Predictions of a model fitted to DFT for materials that may not exist (not simulated directly)

Task: estimate the ML-r²SCAN result for Ca3Au9Zn2 (Immm, No. 71).
Answer: Poisson's ratio (μ) 0.39

Q: What does ML-r²SCAN give for PtPdSb4 (P21/c)?
A: The crystallographic density Dx is 9 g/cm³.